Estimates for ideal, clean interfaces

[ML-r²SCAN+rVV10] NbIr(100) (P4/mmm) deposited on PbTiO3(100) (P4mm) (remark: this method failed a lab check: work of separation): work of separation = 2.81 J/m²
[ML-r²SCAN+rVV10] YB12(110) (Fm-3m) deposited on CaMoO4(001) (I4_1/a) (remark: this method failed a lab check: work of separation): work of separation = 1.96 J/m²